Te₂S (P1) by ML-r²SCAN + SOC → magnitude of the conduction-band spin splitting 78 meV
TlAg2GaF6 (R-3) by ML-r²SCAN + SOC → magnitude of the conduction-band spin splitting 0 meV
Ag₂Ta₄O₁₁ (R3̄c) by ML-r²SCAN + SOC → magnitude of the conduction-band spin splitting 0 meV
Na3IO4(OH)2 (R-3) by ML-r²SCAN + SOC → magnitude of the conduction-band spin splitting 0 meV
CuSnO3 (C2/c) by ML-r²SCAN + SOC → magnitude of the conduction-band spin splitting 0 meV
AsNbS4 (P2/m) by ML-r²SCAN + SOC → magnitude of the conduction-band spin splitting 0 meV
C6H22N2Te6P2 (P21/c) by ML-r²SCAN + SOC → magnitude of the conduction-band spin splitting 0 meV
Sr2MgTi2SnO9 (P4/mmm) by ML-r²SCAN + SOC → magnitude of the conduction-band spin splitting 0 meV
BaIn₂Se₄ (P4/nbm) by ML-r²SCAN + SOC → magnitude of the conduction-band spin splitting 0 meV
SnSi2As3 (C2/m) by ML-r²SCAN + SOC → magnitude of the conduction-band spin splitting 0 meV
C₂₆H₂₈N₆ (P1̄) by ML-r²SCAN + SOC → magnitude of the conduction-band spin splitting 0 meV
Al₇FeO₁₂ (P2₁2₁2₁) by ML-r²SCAN + SOC → magnitude of the conduction-band spin splitting 0 meV
KTl4Br5 (Immm) by ML-r²SCAN + SOC → magnitude of the conduction-band spin splitting 0 meV
RbV₂Si₂AuO₉ (P2₁/m) by ML-r²SCAN + SOC → magnitude of the conduction-band spin splitting 0 meV
Rb₂TiICl₅ (P1̄) by ML-r²SCAN + SOC → magnitude of the conduction-band spin splitting 0 meV
Sr2Cu2HfSe5 (C2/m) by ML-r²SCAN + SOC → magnitude of the conduction-band spin splitting 0 meV